- amorphous Te71Al20Ta9 oxide: ML-r2SCAN with HSE06's shift (remark: a learned potential made the glass; this method failed a lab check) predicted band gap energy by the Tauc method 3.76 eV
- a-Sn–Zn–In–W–O (12.1 at.% Sn, 11.3 at.% Zn, 11 at.% In, 3.4 at.% W and 62.2 at.% O): ML-r2SCAN with HSE06's shift (remark: a learned potential made the glass; this method failed a lab check) predicted band gap energy by the Tauc method 2.77 eV
- a-Ti–Al–Ta–Si–O (23.5 at.% Ti, 4.4 at.% Al, 3.4 at.% Ta, 2.3 at.% Si and 66.5 at.% O): ML-r2SCAN with HSE06's shift (remark: a learned potential made the glass; this method failed a lab check) predicted band gap energy by the Tauc method 4.13 eV
- a-Zr–In–O–N (26 at.% Zr, 11.7 at.% In, 48 at.% O and 14.3 at.% N): ML-r2SCAN with HSE06's shift (remark: a learned potential made the glass; this method failed a lab check) predicted band gap energy by the Tauc method 3.23 eV
- amorphous Ta47Ti41Pb12 oxide: ML-r2SCAN with HSE06's shift (remark: a learned potential made the glass; this method failed a lab check) predicted band gap energy by the Tauc method 4.11 eV
- a-Hf–B–O–N (26.8 at.% Hf, 13.2 at.% B, 33.6 at.% O and 26.4 at.% N): ML-r2SCAN with HSE06's shift (remark: a learned potential made the glass; this method failed a lab check) predicted band gap energy by the Tauc method 3.64 eV
- amorphous Zr45Sr32Ga23 oxide: ML-r2SCAN with HSE06's shift (remark: a learned potential made the glass; this method failed a lab check) predicted band gap energy by the Tauc method 5.16 eV
- a-Ta–Lu–Ti–O (17.7 at.% Ta, 10.3 at.% Lu, 4.2 at.% Ti and 67.9 at.% O): ML-r2SCAN with HSE06's shift (remark: a learned potential made the glass; this method failed a lab check) predicted band gap energy by the Tauc method 4.53 eV
- a-GeSbSe (atomic ratio Ge:Sb:Se = 54:11:35): ML-r2SCAN with HSE06's shift (remark: a learned potential made the glass; this method failed a lab check) predicted band gap energy by the Tauc method 0.50 eV
- a-NbGeAsSe (atomic ratio Nb:Ge:As:Se = 9:11:17:63): ML-r2SCAN with HSE06's shift (remark: a learned potential made the glass; this method failed a lab check) predicted band gap energy by the Tauc method 1.54 eV
- a-Hf–Nb–O–N (27.8 at.% Hf, 9.3 at.% Nb, 31.5 at.% O and 31.5 at.% N): ML-r2SCAN with HSE06's shift (remark: a learned potential made the glass; this method failed a lab check) predicted band gap energy by the Tauc method 2.98 eV
- amorphous Ta44Al44Ba12 oxide: ML-r2SCAN with HSE06's shift (remark: a learned potential made the glass; this method failed a lab check) predicted band gap energy by the Tauc method 5.02 eV